Output of a DFT surrogate for known or invented materials (not calculations)

With ML-r²SCAN+rVV10, we obtain for monoclinic AgMgAlTe3 (space group Cm) (remark: without LO-TO splitting) a maximum zone-center phonon frequency (no LO-TO splitting) of 344 1/cm. With ML-HSE06, we obtain for orthorhombic ordered Pd2OBr0.5Cl1.5 (space group Imm2) (remark: without LO-TO splitting) a maximum zone-center phonon frequency (no LO-TO splitting) of 630 1/cm. With ML-r2SCAN, we obtain for orthorhombic BeGaON (space group Pmc21) (remark: without LO-TO splitting) a maximum zone-center phonon frequency (no LO-TO splitting) of 847 1/cm. Calculations on monoclinic ordered CdTiSb0.5P1.5 (space group C2) with ML-r²SCAN+rVV10 (remark: without LO-TO splitting) yield a maximum zone-center phonon frequency (no LO-TO splitting) of 396 1/cm. With ML-HSE06, we obtain for MgV(CO3)2 (space group P-1) (remark: without LO-TO splitting) a maximum zone-center phonon frequency (no LO-TO splitting) of 1508 1/cm. With ML-r2SCAN, we obtain for monoclinic Cs3HTe2 (space group P21/c) (remark: without LO-TO splitting) a maximum zone-center phonon frequency (no LO-TO splitting) of 1377 1/cm. With ML-r2SCAN, we obtain for monoclinic K2SnO3 (space group C2/c) (remark: without LO-TO splitting) a maximum zone-center phonon frequency (no LO-TO splitting) of 692 1/cm. With ML-r2SCAN, we obtain for Ba2Ag2SeS2 (space group C2/m) (remark: without LO-TO splitting) a maximum zone-center phonon frequency (no LO-TO splitting) of 247 1/cm. Calculations on BiAlSe3 (space group Cmc21) with ML-r²SCAN+rVV10 (remark: without LO-TO splitting) yield a maximum zone-center phonon frequency (no LO-TO splitting) of 412 1/cm. Calculations on SrCo2Ge2 (space group I4/mmm) with ML-r2SCAN (remark: without LO-TO splitting) yield a maximum zone-center phonon frequency (no LO-TO splitting) of 271 1/cm. Calculations on rhombohedral Ba(SH)2·H2S (space group R3) with ML-r2SCAN (remark: without LO-TO splitting) yield a maximum zone-center phonon frequency (no LO-TO splitting) of 2715 1/cm. With ML-r2SCAN, we obtain for triclinic Sr2Ca4YBi4PO16 (space group P-1) (remark: without LO-TO splitting) a maximum zone-center phonon frequency (no LO-TO splitting) of 790 1/cm. With ML-r2SCAN, we obtain for C11H4O3S2 (space group P21) (remark: without LO-TO splitting) a maximum zone-center phonon frequency (no LO-TO splitting) of 2950 1/cm. Calculations on monoclinic Sr2AuO3 (space group C2/m) with ML-r²SCANh (remark: without LO-TO splitting) yield a maximum zone-center phonon frequency (no LO-TO splitting) of 568 1/cm. With ML-r2SCAN, we obtain for MgPd3O6 (space group Cmmm) (remark: without LO-TO splitting) a maximum zone-center phonon frequency (no LO-TO splitting) of 711 1/cm. Calculations on monoclinic Ac3LuAl6Bi2O18 (space group C2/m) with ML-HSE06 (remark: without LO-TO splitting) yield a maximum zone-center phonon frequency (no LO-TO splitting) of 869 1/cm. With ML-r2SCAN, we obtain for Ca8PtN4 (space group F-43m) (remark: without LO-TO splitting) a maximum zone-center phonon frequency (no LO-TO splitting) of 499 1/cm. With ML-HSE06, we obtain for tetragonal Rb2SmLuO4 (space group P42/mcm) (remark: without LO-TO splitting) a maximum zone-center phonon frequency (no LO-TO splitting) of 568 1/cm. Calculations on cubic Sc2TaMn2VIr2 (space group F-43m) with ML-r2SCAN (remark: without LO-TO splitting) yield a maximum zone-center phonon frequency (no LO-TO splitting) of 290 1/cm. With ML-r2SCAN, we obtain for orthorhombic K2CdY (space group Cmcm) (remark: without LO-TO splitting) a maximum zone-center phonon frequency (no LO-TO splitting) of 166 1/cm. Calculations on cubic ordered Mg7.5Zn1.5In6.5Ga1.5 (space group Pm-3n) with ML-r2SCAN (remark: without LO-TO splitting) yield a maximum zone-center phonon frequency (no LO-TO splitting) of 244 1/cm. With ML-r²SCAN+rVV10, we obtain for ZnBeS2 (space group R3m) (remark: without LO-TO splitting) a maximum zone-center phonon frequency (no LO-TO splitting) of 577 1/cm. Calculations on tetragonal Sr2VF4 (space group I41/acd) with ML-r2SCAN (remark: without LO-TO splitting) yield a maximum zone-center phonon frequency (no LO-TO splitting) of 411 1/cm. With ML-r2SCAN, we obtain for monoclinic Lu2F3 (space group C2/m) (remark: without LO-TO splitting) a maximum zone-center phonon frequency (no LO-TO splitting) of 383 1/cm.